Estimates for ideal, clean interfaces

* cubic PrH<sub>2</sub>(110)/cubic TmMg(100) interface: ML-predicted r2SCAN+rVV10 work of interfacial separation 1.76 J m⁻²